ML-r²SCAN gives Sc₂₄Sn₉Ge₂Au (P4/mmm) a shear modulus of 49 GPa.
ML-r²SCAN+rVV10 with HSE06 band edges gives a film of ZrC(100) on PrN(100) (remark: this method failed a lab check; 4f levels left out) an electron barrier of -0.2 eV.
ML-r²SCANh predicts that Hf₂Zr₆C₅O₄ (C2/m) has a predicted band gap of 0.0 eV.
ML-r²SCAN gives YIr in contact with 4H-SiC(000-1) an interface energy of 1.3 J/m².
ML-r²SCAN gives C2TaRh9 (P4/mmm) a plasma frequency of 5.2 eV.
ML-r²SCAN+U predicts that NbCuAl₂O₈ (I-4m2) has a formation energy of -2.2 eV/atom.
ML-r²SCAN with HSE06 band edges gives Ge-site Sb (SbGe) in copper cadmium germanium selenide (I-42m) (defect formation energy minimized over growth conditions) (remark: further charges may be stable) a formation energy with Fermi level in mid gap of 1.0 eV.
ML-r²SCAN predicts that Hf₂Ir₂InZn₃ (R-3m) has a formation energy of -0.5 eV/atom.
ML-r²SCAN predicts that MgAu in contact with InAlP₂(110) has an interface energy of 0.6 J/m².
ML-r²SCAN with HSE06 band edges gives BeCu in contact with 3C-SiC(100) (remark: this method failed a lab check) an electron barrier of 0.4 eV.
ML-r²SCAN predicts that Zr12ZnNi3Ir4 (R-3m) has a plasma frequency of 2.3 eV.
ML-r²SCAN+rVV10 gives KGa₃S₃ (Pnnm) a shear modulus of 23 GPa.
ML-r²SCAN+rVV10 predicts that Tl2GeTeO6 (Cm) has a formation energy of -1.3 eV/atom.
ML-r²SCAN with HSE06 band edges gives CaSi2 on α-Ga2O3(0001) (remark: this method failed a lab check) an electron barrier of 0.0 eV.
ML-r²SCAN+rVV10 with HSE06 band edges gives a film of NbAu₂(10-10) on rhombohedral BaTiO₃(11-20) (remark: this method failed a lab check) an electron barrier of 0.2 eV.
ML-r²SCAN+rVV10 gives BaZn₂SiTe₄ (I222) an electron effective mass of 0.4 m_e.